Surrogate-model predictions

Within ML-HSE06 hybrid DFT, interstitial hafnium diffusion in bixbyite yttrium oxide (Ia-3) (+4 charge state) is found to have a migration barrier of 2.06 eV.

Interstitial nitrogen diffusion in orthorhombic yttrium fluoride (Pnma) (+3 charge state) was studied in ML-predicted r2SCAN meta-GGA, where its migration barrier equals 1.01 eV.

Interstitial ruthenium diffusion in zinc-blende indium phosphide (F-43m) (neutral) was studied in surrogate r2SCAN meta-GGA, where its migration barrier equals 0.98 eV.

Interstitial silicon diffusion in polar orthorhombic hafnium oxide (Pca21) (+2 charge state) was studied in surrogate r2SCAN meta-GGA, where its migration barrier equals 1.62 eV.

V_{Si}-mediated Nb_{Si} diffusion in 4H-silicon carbide (P63mc) (+1 charge state) was studied in ML-estimated r2SCAN meta-GGA, where its migration barrier equals 5.77 eV.

Sb migration by the interstitial mechanism in Sc2O3 (Ia-3) (bixbyite, charge +3) was studied in ML-predicted HSE06 hybrid DFT, where its migration barrier equals 1.78 eV.

Interstitial chromium diffusion in wurtzite zinc oxide (P63mc) (+2 charge state) was studied in ML-r2SCAN meta-GGA, where its migration barrier equals 0.91 eV.

Within ML-predicted r2SCAN meta-GGA, S migration by the interstitial mechanism in Si2N2O (Cmc21) (orthorhombic, charge +1) is found to have a migration barrier of 0.7 eV.

Within ML-r2SCAN meta-GGA, interstitial tungsten diffusion in zinc-blende cadmium telluride (F-43m) (+2 charge state) is found to have a migration barrier of 1.02 eV.

Interstitial tungsten diffusion in rhombohedral lanthanum aluminate (R-3c) (+6 charge state) was studied in ML-estimated r2SCAN meta-GGA, where its migration barrier equals 3.63 eV.

V_{C}-mediated Co_{C} diffusion in diamond-cubic carbon (Fd-3m) (+1 charge state) was studied in ML-HSE06 hybrid DFT, where its migration barrier equals 7.91 eV.

Within surrogate HSE06 hybrid DFT, interstitial arsenic diffusion in zinc-blende gallium phosphide (F-43m) (+3 charge state) is found to have a migration barrier of 1.54 eV.

Within ML-predicted r2SCAN meta-GGA, V_{N}-mediated Se_{N} diffusion in wurtzite aluminum nitride (P63mc) (-2 charge state) is found to have a migration barrier of 5.13 eV.

Ni migration by the vacancy mechanism in Si (Fd-3m) (diamond-cubic, on Si's site, paired with a vacancy of Si, charge 0) was studied in surrogate r2SCAN meta-GGA, where its migration barrier equals 1.21 eV.

Within ML-HSE06 hybrid DFT, V_{Ti}-mediated Fe_{Ti} diffusion in anatase titanium dioxide (I41/amd) (-4 charge state) is found to have a migration barrier of 2.27 eV.

Within ML-r2SCAN meta-GGA, V_{Ga}-mediated Zr_{Ga} diffusion in wurtzite gallium nitride (P63mc) (-2 charge state) is found to have a migration barrier of 2.43 eV.

Within ML-predicted r2SCAN meta-GGA, interstitial gallium diffusion in fluorite-type calcium fluoride (Fm-3m) (+3 charge state) is found to have a migration barrier of 1.92 eV.

Within surrogate r2SCAN meta-GGA, interstitial beryllium diffusion in zinc-blende boron arsenide (F-43m) (+2 charge state) is found to have a migration barrier of 1.03 eV.

As migration by the vacancy mechanism in La2O3 (P-3m1) (hexagonal, on O's site, paired with a vacancy of O, charge -1) was studied in ML-estimated r2SCAN meta-GGA, where its migration barrier equals 2.86 eV.

Interstitial tantalum diffusion in zinc-blende ZnTe (F-43m) (-1 charge state) was studied in ML-predicted HSE06 hybrid DFT, where its migration barrier equals 1.39 eV.

Within estimated r2SCAN meta-GGA, Be migration by the interstitial mechanism in GaSb (F-43m) (zinc-blende, charge 0) is found to have a migration barrier of 0.63 eV.

Within ML-estimated r2SCAN meta-GGA, Na migration by the vacancy mechanism in In2O3 (Ia-3) (bixbyite, on In's site, paired with a vacancy of In, charge -5) is found to have a migration barrier of 1.95 eV.

Within ML-estimated r2SCAN meta-GGA, Br migration by the interstitial mechanism in SnO2 (P42/mnm) (rutile, charge +3) is found to have a migration barrier of 1.12 eV.

Within ML-estimated HSE06 hybrid DFT, Sn migration by the interstitial mechanism in ZnS (F-43m) (zinc-blende, charge +4) is found to have a migration barrier of 1.98 eV.

Within ML-predicted r2SCAN meta-GGA, Pt migration by the vacancy mechanism in Ni (Fm-3m) (fcc, on Ni's site, paired with a vacancy of Ni) is found to have a migration barrier of 1.42 eV.

Within ML-predicted r2SCAN meta-GGA, W migration by the interstitial mechanism in ZnSe (F-43m) (zinc-blende, charge +4) is found to have a migration barrier of 1.53 eV.

Pd migration by the vacancy mechanism in TiC (Fm-3m) (rock-salt, on Ti's site, paired with a vacancy of Ti) was studied in surrogate r2SCAN meta-GGA, where its migration barrier equals 4.77 eV.

C migration by the vacancy mechanism in NiSi2 (Fm-3m) (fluorite-type, on Ni's site, paired with a vacancy of Ni) was studied in estimated r2SCAN meta-GGA, where its migration barrier equals 2.8 eV.

Ag migration by the vacancy mechanism in TiSi2 (Fddd) (C54, on Si's site, paired with a vacancy of Si) was studied in estimated r2SCAN meta-GGA, where its migration barrier equals 1.3 eV.

Within ML-estimated HSE06 hybrid DFT, interstitial selenium diffusion in α-quartz germanium dioxide (P3121) (+2 charge state) is found to have a migration barrier of 0.92 eV.

Interstitial tantalum diffusion in tetragonal zirconia (P42/nmc) (+2 charge state) was studied in ML-estimated r2SCAN meta-GGA, where its migration barrier equals 2.2 eV.

P migration by the vacancy mechanism in Ag (Fm-3m) (fcc, on Ag's site, paired with a vacancy of Ag) was studied in ML-estimated r2SCAN meta-GGA, where its migration barrier equals 0.5 eV.